A fitted model's guesses for known or invented materials.

Within ML-r2SCAN+rVV10 with HSE06 band edges, an orthorhombic SrSn(010)/rhombohedral GeTe(11-20) stack (remark: this method failed a lab check) is found to have an n-SBH of 0.30 eV.

Within ML-r2SCAN+rVV10 with HSE06 band edges, a delafossite PtCoO2(0001)/cubic ZnSe(110) stack (remark: this method failed a lab check) is found to have an n-SBH of 0.63 eV.

Within ML-r2SCAN+rVV10 with HSE06 band edges, a rutile IrO2(110)/TiO2(110) (P4_2/mnm) stack (remark: this method failed a lab check) is found to have an n-SBH of 1.12 eV.

Within ML-r2SCAN+rVV10 with HSE06 band edges, a CsCl-type NdZn(110)/rock-salt NaI(100) stack (remark: this method failed a lab check; 4f levels left out) is found to have an n-SBH of 0.98 eV.

Within ML-r2SCAN+rVV10 with HSE06 band edges, an orthorhombic HfSi(110)/antifluorite K2Te(111) stack (remark: this method failed a lab check) is found to have an n-SBH of 0.64 eV.

a cubic LaS(100)/tetragonal Ba2SnO4(001) stack, coincidence cell 2 was studied in ML-r2SCAN+rVV10 with HSE06 band edges (remark: this method failed a lab check), where its n-SBH equals 0.24 eV.

Within ML-r2SCAN+rVV10 with HSE06 band edges, a fcc Au(111)/hexagonal AlN(11-20) stack (remark: this method failed a lab check) is found to have an n-SBH of 3.14 eV.

Within ML-r2SCAN+rVV10 with HSE06 band edges, I41/amd Mo2N(100) on I4/mmm Ba4As2O(001) (remark: this method failed a lab check) is found to have an n-SBH of -0.02 eV.

Within ML-r2SCAN+rVV10 with HSE06 band edges, Fm-3m Pt(100) on P21 HfZrO4(001) [ferroelectric hafnia (100)] (remark: this method failed a lab check) is found to have an n-SBH of 2.24 eV.

Within ML-r2SCAN+rVV10 with HSE06 band edges, a cubic BaNbO3(100)/tetragonal BaTiO3(110) stack (remark: this method failed a lab check) is found to have an n-SBH of 0.00 eV.

Within ML-r2SCAN+rVV10 with HSE06 band edges, Fm-3m ZrC(100) on I41/amd ScPO4(110) (remark: this method failed a lab check) is found to have an n-SBH of 1.80 eV.

Within ML-r2SCAN+rVV10 with HSE06 band edges, Fm-3m ErAs(100) on P63mc CdSe(10-10) (remark: this method failed a lab check; 4f levels left out) is found to have an n-SBH of 0.19 eV.

Within ML-r2SCAN+rVV10 with HSE06 band edges, an orthorhombic TiSi(001)/hexagonal MoTe2(0001) stack (remark: this method failed a lab check) is found to have an n-SBH of 0.26 eV.

Within ML-r2SCAN+rVV10 with HSE06 band edges, a bcc Ta(111)/trigonal SrMg2Sb2(0001) stack (remark: this method failed a lab check) is found to have an n-SBH of 0.28 eV.

a rock-salt ErAs(100)/tetragonal AlGaAs2(100) [zincblende (110)] stack was studied in ML-r2SCAN+rVV10 with HSE06 band edges (remark: this method failed a lab check; 4f levels left out), where its n-SBH equals 1.08 eV.

Cmcm SrSn(010) on Ia-3 In2O3(100) was studied in ML-r2SCAN+rVV10 with HSE06 band edges (remark: this method failed a lab check), where its n-SBH equals -0.55 eV.

Within ML-r2SCAN+rVV10 with HSE06 band edges, a tetragonal MoO2(001)/orthorhombic Sb2Se3(100) stack (remark: this method failed a lab check) is found to have an n-SBH of 0.20 eV.

Within ML-r2SCAN+rVV10 with HSE06 band edges, a cubic BaMoO3(100)/cubic BeS(110) stack (remark: this method failed a lab check) is found to have an n-SBH of 1.07 eV.

a fcc Au(111)/tetragonal BaTiO3(100) stack was studied in ML-r2SCAN+rVV10 with HSE06 band edges (remark: this method failed a lab check), where its n-SBH equals 0.46 eV.

a tetragonal Mo3B2(100)/cubic Xe(100) stack was studied in ML-r2SCAN+rVV10 with HSE06 band edges (remark: this method failed a lab check), where its n-SBH equals 2.19 eV.

Pm-3m MgAg(100) on Amm2 SrNb6O16(010) was studied in ML-r2SCAN+rVV10 with HSE06 band edges (remark: this method failed a lab check), where its n-SBH equals -0.01 eV.

Within ML-r2SCAN+rVV10 with HSE06 band edges, Pmmn RuB2(110) on Pnma LaFeO3(100) (remark: this method failed a lab check) is found to have an n-SBH of 1.16 eV.

Within ML-r2SCAN+rVV10 with HSE06 band edges, Im-3m Mo(111) on P-3m1 HfS2(0001) (remark: this method failed a lab check) is found to have an n-SBH of 0.23 eV.

Within ML-r2SCAN+rVV10 with HSE06 band edges, R-3m Y2C(0001) on I4/m XeIF7(001) (remark: this method failed a lab check) is found to have an n-SBH of 1.14 eV.